Machine-learning estimates (not simulated directly).

ML-RPBE run on (112)-oriented Y6Au2Al surface (Immm, no. 71) finished: HCOO adsorption energy (RPBE) = -3.78 eV
ML-r²SCAN+rVV10 run on Na2ZnSnS4 (I-42m, no. 121), at 300 K finished: lattice thermal conductivity κ_l in the absence of isotopic disorder = 1.90 W/mK
ML-r²SCAN+rVV10 with HSE06 band edges run on YB2 (11-20) [P6/mmm]/HfS3 (001) [P21/m] (remark: this method failed a lab check) finished: Schottky barrier Φ_n = 0.17 eV
ML-r²SCAN+rVV10 with HSE06 band edges run on C14H13N3O3 (Cc, no. 9), vacancy on the nitrogen sublattice (remark: further charges may be stable) finished: (+/0) defect level above the top of the valence band = 0.44 eV